Machine-learning estimates, not calculations

Q: What does ML-estimated r²SCAN+rVV10 give for a Li2CN2(101) (I4/mmm)/Ta2O5(100) (C2/c) stack?
A: The work of separation W_sep is 0.96 J/m^2.

Q: What does ML-estimated r²SCAN+rVV10 give for CuZn(110) in contact with orthorhombic perovskite-structured YAlO3(001) (remark: this method failed a lab check: a work of adhesion's change between two substrates)?
A: The work of separation W_sep is 1.22 J/m^2.

Task: estimate the ML-estimated r²SCAN+rVV10 result for a Ba4Sb2O(001) (I4/mmm)/GaN(10-10) (P6_3mc) stack.
Answer: work of separation W_sep 1.5 J/m^2

Task: estimate the ML-estimated r²SCAN+rVV10 result for an Ag2F(01-11) (P-3m1)/LaRh(010) (Cmcm) stack.
Answer: work of separation W_sep 2.28 J/m^2

Q: What does ML-estimated r²SCAN+rVV10 give for a MnPd(001) (P4/mmm)/NbRh3(111) (Pm-3m) stack?
A: The work of separation W_sep is 4.26 J/m^2.

Q: What does ML-estimated r²SCAN+rVV10 give for P63/mmc NiSb(10-10) on Immm Na2PtO2(011) (remark: this method failed a lab check: work of separation)?
A: The work of separation W_sep is 0.81 J/m^2.

Q: What does ML-estimated r²SCAN+rVV10 give for an YPd3(111) (Pm-3m)/CaNb2O4(010) (Pbcm) stack (remark: this method failed a lab check: work of separation)?
A: The work of separation W_sep is 1.46 J/m^2.

Q: What does ML-estimated r²SCAN+rVV10 give for P63/mmc Ti2AlN(10-10) on P63/mmc V2AlC(10-10)?
A: The work of separation W_sep is 4.7 J/m^2.